Calculated results with some random noise added

1. monoclinic HfO2, first-neighbour pair formed by C occupying one O site and C on the O sublattice: approximate HSE06 (remark: a level of C_O–C_O may be missing) transition level above valence band (-2/-4) 4.76 eV